Crystal; Space group; Method; Remark; Result
amorphous Te88W8Nb4 oxide; -; ML-r2SCAN+rVV10; a learned potential made the glass; mass density 5.69 g/cc
In7PCAs7S32; P1; ML-r2SCAN+rVV10; -; shear modulus G 11.3 GPa
tetragonal CaLi3Cs4SbTe3; P4/nmm; ML-HSE06; -; predicted VBM–CBM gap 2.09 eV
interface between Ni (001) and TaN-terminated Ta2N (−12−11); -; ML-r2SCAN+rVV10; this method failed a lab check; work of separation 4.57 J/m²